amorphous Se0.39Ge0.27Te0.21Si0.13
functional: an ML model of a learned potential
density: 4.28 g/cm³

Zr3TiGe4O12 [Pm, monoclinic]
functional: ML-HSE06
electronic permittivity: 4.71